Approximate values: calculated results with some random noise added.

The value we adopt for the approximate HSE06 ε(−1/0) − E_v of an Al–Sr defect pair (Al_{Hf}–Sr_{Hf}) in monoclinic HfO2 (remark: the host may rearrange around Al_Hf–Sr_Hf(0); the host may rearrange around Al_Hf–Sr_Hf(-1)) is 0.8 eV.
Within the approximate HSE06 approximation, the E_c(GaP) - E_c(Si) for the heterojunction formed by GaP on (001)-oriented Si takes the value 0.16 eV.
At the approximate r2SCAN level, the energy change on moving the impurity from bulk silicon to the interface for the Ge/Si(110) heterojunction with Sn on an interfacial Ge or Si site (incorporated dose: 1.59x10^14 at/cm2) is 0.02 eV.
With approximate HSE06 with spin–orbit coupling, the E_v(first layer) - E_v(second layer) for AlP/GaP on GaP(001) is -0.62 eV.
Approximate r2SCAN+rVV10 ideal work of separation (W_sep) for trigonal CaMg2N2 (0001) covered by TiSi2 (001) (Fddd) (remark: this method failed a lab check: work of separation): about 1.46 J/m².
Evaluating the upper-bound estimate of the three-dimensional migration energy barrier for migration of the Ta interstitial in β-Ga2O3 (net charge +5) (remark: In r2SCAN a form with the displaced host atom further from the guest, or the host further rearranged, lies up to 0.3 eV below the lowest compact form; The r2SCAN search in 240 sites also met a path whose top is at only about 1.6 eV) with approximate r2SCAN gives 2.26 eV.
At the approximate r2SCAN+rVV10 with HSE06 band edges level, the E_v(film) - E_v(substrate) for tetragonal MnF2 (110)/orthorhombic AgCd2GaS4 (100) is about -0.6 eV.
Approximate HSE06 | a N–vacancy defect pair (N_{O}–Va_{O}) in InGaZnO4 (No. 10, long-range-ordered alloy) | association energy for neutral defects (isolated defects minus complex) | 0.96 eV
What does approximate PBE0 give for the association energy for (Al_{Si}-La_{Hf})⁺¹ formed from Al_{Si}⁰ + La_{Hf}⁺¹ (isolated defects minus complex) of an Al–La defect pair (Al_{Si}–La_{Hf}) in zircon-type HfSiO4 (remark: Al_Si–La_Hf can rearrange into a lower defect)? about 0.13 eV.
With the approximate r2SCAN functional, the upper-bound estimate of the three-dimensional migration energy barrier for migration of the O interstitial in bulk 2H-WSe2 (net charge 0) works out to 2.81 eV.
The predicted association energy for Fermi level at the conduction band minimum (isolated defects minus complex) for a Ge–S defect pair (Ge_{Si}–S_{C}) in 4H-SiC (No. 186), using approximate HSE06, is -0.1 eV.
Approximate HSE06 (Ansatz, unrelaxed) puts the segregation energy with respect to a bulk site for sample 4 of the contact of amorphous Ti0.50(Si,Ge)0.50 on Si0.5Ge0.5 with Ge replaced by P at plane 3, site 4 (3 Ge and 1 Si neighbours) at -0.4 eV.
